Estimates for ideal, clean interfaces

ML-estimated r2SCAN+rVV10 predicts that Fd-3m Mg2GeO4(110) on Pm-3m TlBr(100) has an ideal work of separation (W_sep) of 0.85 J/m^2.
ML-estimated r2SCAN+rVV10 gives Pnnm CuSe2(001) on Pnma LaYO3(110) (remark: this method failed a lab check: work of separation) an ideal work of separation (W_sep) of 0.74 J/m^2.
ML-estimated r2SCAN+rVV10 gives rhombohedral Bi(0001) on rhombohedral KYS2(0001) (remark: this method failed a lab check: work of separation) an ideal work of separation (W_sep) of 0.23 J/m^2.
ML-estimated r2SCAN+rVV10 gives cubic Co2FeAl(111) on trigonal SrMg2As2(0001) (remark: this method failed a lab check: work of separation) an ideal work of separation (W_sep) of 1.53 J/m^2.
ML-estimated r2SCAN+rVV10 predicts that cubic Nb3Al2C(110) on cubic Cs2SnCl6(110) (remark: this method failed a lab check: work of separation) has an ideal work of separation (W_sep) of 1.33 J/m^2.
ML-estimated r2SCAN+rVV10 predicts that ZnAl2O4(001) with a NiAl(110) overlayer (remark: this method failed a lab check: a work of adhesion's change between two substrates) has a separation work of 1.15 J/m^2.
ML-estimated r2SCAN+rVV10 predicts that orthorhombic Cr3C2(001) on trigonal La2O2Se(0001) (remark: this method failed a lab check: work of separation) has an ideal work of separation (W_sep) of 1.69 J/m^2.
ML-estimated r2SCAN+rVV10 predicts that rhombohedral Cr2O3(0001) on rhombohedral GeSb2Te4(0001) has an ideal work of separation (W_sep) of 0.53 J/m^2.
ML-estimated r2SCAN+rVV10 gives Fm-3m Ag(110) on Fd-3m CoCr2O4(111) (remark: this method failed a lab check: work of separation) an ideal work of separation (W_sep) of 1.25 J/m^2.
ML-estimated r2SCAN+rVV10 gives hexagonal Hf2S(10-12) on tetragonal HfSiO4(101) (remark: this method failed a lab check: work of separation) an ideal work of separation (W_sep) of 2.07 J/m^2.
ML-estimated r2SCAN+rVV10 gives tetragonal ThSiO4(100) on cubic GaAs(110) an ideal work of separation (W_sep) of 0.53 J/m^2.
ML-estimated r2SCAN+rVV10 predicts that rhombohedral InF3(10-14) on cubic Sr3BiN(110) has an ideal work of separation (W_sep) of 1.9 J/m^2.